Estimates, from a fitted model

For each compound: ML-estimated band gap energy [eV]; ML-estimated polycrystalline bulk modulus [gigapascals]; ML-estimated enthalpy of formation [eV atom⁻¹]; ML-estimated electronic dielectric constant
Ge0.14Te0.2Mn0.8Se0.86: 1.59 41 -0.66 8.2
Rb0.9K0.1BaCl3 (rubidium potassium barium chloride): 7.51 21 -2.66 2.49
CoZr2S2N2: 1.27 130 -1.45 8.9
Ga0.84Al0.16As0.76Sb0.24: 1.19 70 -0.38 11.3
GdPSe2O8: 5.56 61 -2.11 3.50
LiYGeS4: 3.03 46 -1.42 5.3
NaSn1.79Ni0.21O4 (sodium tin nickel oxide): 3.30 130 -1.93 3.44
Cs0.99Na0.01InSe2: 2.74 18 -1.09 4.44